Surrogate-model predictions

Calculations on cubic BaMoO3(111) on bcc Na(100) with ML-predicted r²SCAN+rVV10 yield a work per unit area to separate the interface into two free surfaces of 0.92 J/m2.
Calculations on Pm-3m BaMoO3(100) on Pna21 BiInO3(110) with ML-predicted r²SCAN+rVV10 (remark: this method failed a lab check: work of separation) yield a work per unit area to separate the interface into two free surfaces of 1.54 J/m2.
With ML-predicted r²SCAN+rVV10, we obtain for rock-salt TbN(100) on hexagonal CaAgP(10-10) a work per unit area to separate the interface into two free surfaces of 1.28 J/m2.
With ML-predicted r²SCAN+rVV10, we obtain for I4/mmm In(101) on Fm-3m Co(100) a work per unit area to separate the interface into two free surfaces of 2.57 J/m2.
With ML-predicted r²SCAN+rVV10, we obtain for B20 PdGa(100) on hexagonal Mo2GaC(0001) a work per unit area to separate the interface into two free surfaces of 3.79 J/m2.
With ML-predicted r²SCAN+rVV10, we obtain for cubic NbC(100) on η′-Cu6Sn5(110) a work per unit area to separate the interface into two free surfaces of 1.59 J/m2.
Calculations on cubic CdS(100) on rock-salt NiO(100) with ML-predicted r²SCAN+rVV10 yield a work per unit area to separate the interface into two free surfaces of 0.98 J/m2.
With ML-predicted r²SCAN+rVV10, we obtain for hexagonal LaZn5(10-10) on tetragonal LaOCl(001) (remark: this method failed a lab check: work of separation) a work per unit area to separate the interface into two free surfaces of 0.62 J/m2.
Calculations on orthorhombic SrRuO3(100) on hexagonal HfB2(0001) with ML-predicted r²SCAN+rVV10 yield a work per unit area to separate the interface into two free surfaces of 4.22 J/m2.
Calculations on Pm-3n Mo3Si(111) on Fm-3m TbN(100) with ML-predicted r²SCAN+rVV10 (remark: this method failed a lab check: work of separation) yield a work per unit area to separate the interface into two free surfaces of 2.93 J/m2.
Calculations on fcc Rh(110) on orthorhombic KAuO2(001) with ML-predicted r²SCAN+rVV10 (remark: this method failed a lab check: work of separation) yield a work per unit area to separate the interface into two free surfaces of 0.46 J/m2.
Calculations on tetragonal Sn(110) on orthorhombic Cs2P3(001) with ML-predicted r²SCAN+rVV10 (remark: this method failed a lab check: work of separation) yield a work per unit area to separate the interface into two free surfaces of 0.28 J/m2.
With ML-predicted r²SCAN+rVV10, we obtain for P4/mcc NbTe4(110) on C2/c Nb2O5(001) (remark: this method failed a lab check: work of separation) a work per unit area to separate the interface into two free surfaces of 0.28 J/m2.
With ML-predicted r²SCAN+rVV10, we obtain for fcc Ni(110) on cubic Nb3Sn(100) a work per unit area to separate the interface into two free surfaces of 4.32 J/m2.
With ML-predicted r²SCAN+rVV10, we obtain for tetragonal InBi(001) on tetragonal Zr3Si(100) a work per unit area to separate the interface into two free surfaces of 2.19 J/m2.
Calculations on cubic Laves phase PrPt2(110) on perovskite GdScO3(100) with ML-predicted r²SCAN+rVV10 (remark: this method failed a lab check: work of separation) yield a work per unit area to separate the interface into two free surfaces of 1.98 J/m2.
With ML-predicted r²SCAN+rVV10, we obtain for cubic SrTl(100) on cubic Ir(100) a work per unit area to separate the interface into two free surfaces of 3.39 J/m2.
Calculations on the interface between Zn(0001) and BeO(11−20) with ML-predicted r²SCAN+rVV10 (remark: this method failed a lab check: a work of adhesion's change between two substrates) yield a reversible work per unit area to separate the interface into two free surfaces of 0.35 J/m2.
With ML-predicted r²SCAN+rVV10, we obtain for cubic HoTl(110) on rhombohedral CsICl2(11-20) (remark: this method failed a lab check: work of separation) a work per unit area to separate the interface into two free surfaces of 1.52 J/m2.
Calculations on rhombohedral Sb(0001) on rhombohedral Fe2O3(0001) with ML-predicted r²SCAN+rVV10 (remark: this method failed a lab check: work of separation) yield a work per unit area to separate the interface into two free surfaces of 0.75 J/m2.
With ML-predicted r²SCAN+rVV10, we obtain for cubic Ni3Ge(110) on C40 NbGe2(10-10) a work per unit area to separate the interface into two free surfaces of 4.32 J/m2.
With ML-predicted r²SCAN+rVV10, we obtain for Pm-3m ScAl3(111) on Cmcm InVO4(010) (remark: this method failed a lab check: work of separation) a work per unit area to separate the interface into two free surfaces of 2.11 J/m2.
Calculations on orthorhombic LaRh(001) on tetragonal Sr2Nb5O9(001) with ML-predicted r²SCAN+rVV10 yield a work per unit area to separate the interface into two free surfaces of 2.05 J/m2.
Calculations on hexagonal Pr(0001) on fcc Ni(100) with ML-predicted r²SCAN+rVV10 yield a work per unit area to separate the interface into two free surfaces of 3.4 J/m2.